Estimates, from a fitted model

For each compound: ML-estimated melting temperature T_m [K]; ML-estimated volume per atom [Å³]; ML-estimated heat of formation [eV/atom]; ML-estimated Debye temperature θ_D [K]; ML-estimated modulus of elasticity [GPa]
ZnCo2Te4 | 1150 22.3 -0.31 240 81
Cs3PrBr6 [Fm-3m, No. 225] | 1047 44.2 -2.16 113 15.1
Fe2PtBr8 | 549 28.8 -0.58 133 20.6
Al2Pd3S2 | 1178 16.34 -0.78 247 88
PrFe2 | 1292 17.70 -0.01 241 78
Zr0.9Sc0.1O1.9091 | 2433 11.48 -3.81 573 227
Mn3Re2O10 | 1367 11.56 -1.87 413 134
Cd4PbTe3 | 922 30.5 -0.34 141 37.0
Al3Br7 | 405 32.9 -1.25 121 11.7
LuH3Cl6 | 428 22.7 -1.48 164 15.1
Rh3Lu2Se2 [R-3m, No. 166] | 1689 18.54 -1.04 248 134
Ca4Te3Ir6S16 | 1391 20.6 -0.85 243 85
CeGa [Cmcm, No. 63] | 1462 26.1 -0.65 234 79
Cs1.53Rb0.47 | 318 106.6 -0.07 43.4 2.09
Tb2H4O | 1504 11.06 -1.42 404 134
Al4Mn11(PCl4)4 | 867 22.3 -1.33 237 36.8